None of the values below was calculated or measured; each is a machine-learned estimate of what the named method would yield. Some random noise has been added.

Checked the estimated hybrid DFT (HSE06) binding energy (positive if they attract) (between neutral defects) for the Clᵢ-Ga_Be associate in wurtzite beryllium monoxide (P6₃mc, hexagonal) and got 5.66 eV.
The relaxed adhesion energy (work per area to split the interface, minimized over which surface keeps the impurity) obtained with estimated r²SCAN+rVV10 for a film of Ta(110) on δ-MoN-structured MoN(10-10) with a sheet density of 1.2e15 Si atoms per cm² at the interface (remark: this method has passed no lab check, and failed one on pairs that react) is 2.55 J m-2.
The table lists the estimated hybrid DFT (HSE06) trapping energy (energy released when the neutral cluster binds one more neutral interstitial) for an interstitial Nb atom added to the dopant-decorated vacancy Ge2V in diamond cubic elemental silicon (Fd-3m) as 3.15 eV.
The binding energy (positive if bound) for neutral pair from neutral constituents for Co replacing Ga neighboring a vacant Ga site in beta-gallium oxide, according to estimated hybrid DFT (HSE06), is 0.4 eV.
The work of separation (relaxed, with the impurity staying on whichever surface gives the lower energy) obtained with estimated r²SCAN+rVV10 for an overlayer of In(101) on orthorhombic perovskite-structured YAlO3(100) with Si at an areal density of 7.9 nm^-2 at the buried interface (remark: this method failed a lab check: a work of adhesion's change between two substrates) is 0.9 J m-2.
According to estimated DFT (r2SCAN), the relaxed adhesion energy (work per area to split the interface, minimized over which surface keeps the impurity) for the Cu(111)/Co2Si-structured Ni2Si(210) interface with 6.4 atoms/nm² of F (remark: not checked against measurements) equals 1.2 J m-2.
Estimated DFT (r2SCAN) puts the interfacial segregation energy (energy at the preferred interface site, taking the semiconductor interior as zero) for substitutional Be at the Si(110) face beneath a layer of PdSn3 (relaxed from COD 1536193) (remark: an idealized interface) at about -1.3 eV.
Method: estimated DFT (r2SCAN); property: segregation energy (minimum dopant energy over interface sites minus its energy within the semiconductor); structure: the a-La0.8Si0.2O1.6/Si(100) heterointerface hosting a single Mg atom replacing Si (remark: an idealized interface; a learned potential made the glass); value: -2.2 eV.
Result for the Cl_i defect at the interface of SiGe3(001) with an overlayer of a-Al0.7Ca0.3O1.35 (remark: an idealized interface; a learned potential made the glass), estimated DFT (r2SCAN) level, best-site segregation energy (interface minus semiconductor interior): -3.1 eV.
[estimated DFT (r2SCAN)] The bulk-to-interface segregation energy for As substituting for Si at the Si(110) face beneath a layer of HfN (remark: an idealized interface) is about -1.5 eV.
Modelling the Nb_i-Ca_Ge complex in zinc-blende Si0.5Ge0.5 (F-43m, No. 216, alloy with ordered site occupancy) with estimated hybrid DFT (HSE06), one finds that the binding energy of the complex (energy released on pairing) for neutral pair from neutral constituents is 2.1 eV.
Going by estimated hybrid DFT (HSE06), the complex binding energy (neutral defects, energy cost of separating the pair) for Re_{Ge}–Na_{Ge} in zincblende SiGe (ordered alloy) should be about 1.14 eV.
Our estimated DFT (r2SCAN) estimate of the segregation energy per atom (most stable interface position minus a position inside the semiconductor) for substitutional Sn on the Si site at the NiGa/SiGe(110) interface (remark: an idealized interface) is -0.1 eV.
Going by estimated hybrid DFT (HSE06), the complex binding energy for neutral pair from neutral constituents (> 0 is attractive) for a H_Si-Te_Si pair in Si (silicon) should be 2.9 eV.
Question: For an interstitial Ti atom at the interface of Si(100) with an overlayer of Ti3Sb (remark: an idealized interface), what is the bulk-to-interface segregation energy in estimated DFT (r2SCAN)? Answer: about -1.90 eV.
